{"compound": "Pr4Mn2Ru3Au3", "space_group": "Pm", "method": "ML-r2SCAN", "shear modulus [GPa]": 30.4}
{"compound": "C18 Cl32 Mg9 Mn3 N18 Ni4", "space_group": "P3m1, trigonal", "method": "ML-r2SCAN+rVV10", "shear modulus [GPa]": 11.3}